Estimates, from a fitted model

For each compound: ML-estimated melting point [kelvin]; ML-estimated enthalpy of formation [eV/atom]; ML-estimated bulk modulus [GPa]; ML-estimated total thermal conductivity [W/(m K)]
antimony sulfochloride 638, -0.62, 24.3, 1.24
ZrPb 1661, -0.45, 95, 12.7
Bi3Ca4 1564, -0.96, 40.0, 1.02
Co2Cl 1041, -0.40, 57, 9.1
K3GdCl1.2F4.8 1209, -3.35, 33.6, 1.56
Cd0.8Ba0.2F2 1258, -2.79, 78, 1.38
F5NaTi 751, -3.43, 28.6, 2.17
sodium hexabromorhenate 719, -1.06, 16.1, 0.73
P2Rb 892, -0.48, 15.8, 1.15
Zn2Pd 1073, -0.45, 119, 83
Cl3HO7Si2 380, -1.33, 13.9, 2.55
Cl3Cu2Rb (No. 63) 535, -1.22, 17.2, 0.385
VCu2 1353, 0.06, 147, 29.2
EuSe3Sn3Te 1181, -0.83, 43.6, 0.65
Ni2Ti 1535, -0.37, 184, 14.5
Cu8Ga 1249, -0.06, 135, 157
DySr2 (No. 164) 1059, 0.04, 17.2, 6.5
ISe 391, 0.02, 9.6, 0.96
Al8Ho26Sb9 1838, -0.78, 66, 10.8
BiDyO3 1690, -2.53, 86, 1.49
AuBaCeIO4 1572, -2.27, 64, 1.44
AuGe2 756, 0.01, 94, 18.4
scandium tribromide 1009, -1.99, 15.5, 1.70
cupric iodide 649, -0.23, 17.6, 1.48
Ca2O 1619, -2.14, 41.1, 78
FeV9 1913, -0.07, 177, 27.1
InSI 939, -0.67, 18.8, 1.25
BaH5Tm 1176, -0.62, 46.3, 2.69
Br4Ir 506, -0.32, 14.6, 1.42
CeIrRu3 1834, -0.33, 206, 15.2
Ge9Nd26Ru8 1290, -0.60, 60, 0.93
GaV2 1670, -0.21, 151, 15.0